AlGa5In2 (P-1) was studied in ML-DFT (r2SCAN), where its lowest-energy plasmon equals 13.0 eV. Within ML-DFT (r2SCAN), CaSi2S2N2 (P1) is found to have a bulk modulus B of 68 GPa. MgLaCaGe (F-43m) was studied in ML-DFT (r2SCAN), where its interband ε2 averaged over 800–2500 nm equals 21.6. Within ML-r2SCAN+rVV10, C5H5ICuN3O2 (P21/c) is found to have a bulk modulus B of 14 GPa. TiVO4(OH) (Cc) was studied in ML-r2SCAN+U, where its maximum ωLO(Γ) equals 3558 cm^-1. Within ML-r2SCAN+SOC, Ba4P2O (R-3) is found to have a k-linear spin-splitting coefficient of the valence band of 0.0000 eV Å. Within ML-DFT (r2SCAN), ZnCaSr2F8 (P4/mmm) is found to have a mh* (ab plane) of 3.2 mₑ. Within ML-DFT (r2SCAN), Ir4Ru5 (I4/mmm) is found to have a hyperbolic bandwidth of 0.000 eV. Within ML-r2SCAN+U, Mn3Co2O8 (I-4) is found to have a mh* (ab plane) of 5.9 mₑ. Within ML-DFT (r2SCAN), RuMoV4 (P4/mmm) is found to have an ωp,max of 5.96 eV. AlInCdTeSe3 (P1) was studied in ML-r2SCAN+rVV10 and r2SCAN, where its effective d33 along the optimum direction equals 5.5 pC/N. A (010)-oriented surface of AgFrBr2 (Cmcm) (from the bulk band edges) was studied in ML-hybrid DFT (HSE06), where its CBM depth below vacuum equals 2.33 eV.